Surrogate-model predictions for real and hypothetical materials (not first-principles results).

Calculations on a neutral S vacancy in K2Mn3S4 [P21212] with ML-r2SCAN yield a vacancy-induced change in total magnetic moment of -0.010 μ_B.

With ML-r2SCAN+U, we obtain for a neutral O vacancy in MnTi3O6 [P1] a vacancy-induced change in total magnetic moment of 0.002 μ_B.

With ML-r2SCAN, we obtain for a V_Pd⁰ center in In3 P2 Pd14 [P6422] a vacancy-induced change in total magnetic moment of 0.002 μ_B.

With ML-r2SCAN, we obtain for a V_O⁰ center in niobium oxide phosphate [Pna21] a vacancy-induced change in total magnetic moment of 0.005 μ_B.

Calculations on a neutral O vacancy in CdSc4Sn(PO4)6 [C2] with ML-r2SCAN yield a vacancy-induced change in total magnetic moment of 0.002 μ_B.

With ML-r2SCAN+rVV10, we obtain for a neutral Ag vacancy in AgIn3S5 [C2221] a vacancy-induced change in total magnetic moment of 0.004 μ_B.

With ML-PBEsol, we obtain for a V_Zr⁰ center in aluminum zirconium nitride (Al2Zr5N8) [P-3m1] a vacancy-induced change in total magnetic moment of 0.001 μ_B.

With ML-r2SCAN+rVV10, we obtain for a V_Se⁰ center in cadmium tungsten selenide (Cd3W8Se16) [P-3m1] a vacancy-induced change in total magnetic moment of 0.002 μ_B.

With ML-r2SCAN, we obtain for a V_N⁰ center in tantalum iridium nitride (Ta3IrN) [Cmcm] a vacancy-induced change in total magnetic moment of -0.003 μ_B.

Calculations on a neutral O vacancy in Ti3SnO8 [P-421m] with ML-r2SCAN yield a vacancy-induced change in total magnetic moment of 0.001 μ_B.

Calculations on a V_Cu⁰ center in Cu2 Pd1 S1 Se2 [Cmc21] with ML-r2SCAN yield a vacancy-induced change in total magnetic moment of 0.002 μ_B.

With ML-r2SCAN, we obtain for a neutral Mn vacancy in Sc2MnIr5B2 [P4/mbm] a vacancy-induced change in total magnetic moment of 3.749 μ_B.

With ML-r2SCAN, we obtain for a V_N⁰ center in zirconium(III) nitride [Fm-3m] a vacancy-induced change in total magnetic moment of 0.001 μ_B.

With ML-r2SCAN+rVV10, we obtain for a V_Hf⁰ center in intermetallic HfPdBe7 [R-3m] a vacancy-induced change in total magnetic moment of 0.000 μ_B.

With ML-r2SCAN+rVV10, we obtain for a neutral In vacancy in BeIn4Te2Se [P2/m] a vacancy-induced change in total magnetic moment of -0.001 μ_B.

With ML-r2SCAN+rVV10, we obtain for a V_I⁰ center in barium gallium iodide (Ba5GaI5) [C2/m] a vacancy-induced change in total magnetic moment of 0.922 μ_B.